# ML estimates

NaRbSe3 (Cmc21, orthorhombic), Va_Na by ML-r2SCAN with HSE06 band edges (remark: further charges may be stable) → (1+/0) CTL above the VBM 0.30 eV
ZnMg3Te4 (P-43m, cubic), Al_Zn by ML-HSE (remark: further charges may be stable) → (1+/0) CTL above the VBM 2.74 eV
Zn4P6N12S (I-43m, cubic), Ge_N by ML-r2SCAN with HSE06 band edges (remark: further charges may be stable) → (1+/0) CTL above the VBM 2.50 eV
CrLiGeO4 (P4122, tetragonal), Ge_Cr by ML-DD-RSH-CAM (remark: further charges may be stable) → (1+/0) CTL above the VBM 5.22 eV
Ga2TeS2 (I41md, tetragonal), Cl_Te by ML-HSE (remark: further charges may be stable) → (1+/0) CTL above the VBM 1.76 eV
Zn4SeS3 (R3m, rhombohedral), Fe_Zn by ML-r2SCAN with HSE06 band edges (remark: further charges may be stable) → (1+/0) CTL above the VBM 0.66 eV
GeO2 (Pbcn, orthorhombic), C_O by ML-HSE (remark: further charges may be stable) → (1+/0) CTL above the VBM 2.29 eV
Ga2ZnSiN4 (I-42m, tetragonal), Va_N by ML-DD-RSH-CAM (remark: further charges may be stable) → (1+/0) CTL above the VBM 3.75 eV
CaSr2TeO6 (Fm-3m, cubic), Va_O by ML-DD-RSH-CAM (remark: further charges may be stable) → (1+/0) CTL above the VBM 3.67 eV
Ni4TiHf2Sb4 (I-42m, tetragonal), Ta_Ti by ML-HSE (remark: further charges may be stable) → (1+/0) CTL above the VBM 0.76 eV
GaN (P63mc, hexagonal), S_N by ML-r2SCAN with HSE06 band edges (remark: further charges may be stable) → (1+/0) CTL above the VBM 3.20 eV
Sr2Ge (Pnma, orthorhombic), N_Ge by ML-HSE (remark: further charges may be stable) → (1+/0) CTL above the VBM 0.57 eV